According to ML-r2SCAN+rVV10, Zr7Te9Au6 in #123 has a cohesive energy (E_coh) of 4.72 eV/atom.
According to ML-DFT-r2SCAN, ScMg2Co in #2 has a cohesive energy (E_coh) of 3.09 eV/atom.
According to ML-DFT-r2SCAN, Sr3PtSc in #11 has a cohesive energy (E_coh) of 3.41 eV/atom.
According to ML-DFT-r2SCAN, Sc6O8Se in #12 has a cohesive energy (E_coh) of 6.88 eV/atom.
According to ML-DFT-r2SCAN, MnCo2B2 in #65 has a cohesive energy (E_coh) of 5.23 eV/atom.
According to ML-r2SCAN+rVV10, Mg6TiS8 in #2 has a cohesive energy (E_coh) of 4.31 eV/atom.
At the ML-DFT-r2SCAN level, NaPtBO4 in #4 shows a cohesive energy (E_coh) of 5.13 eV/atom.
At the ML-DFT-r2SCAN level, Na2AuSb in #63 shows a cohesive energy (E_coh) of 2.56 eV/atom.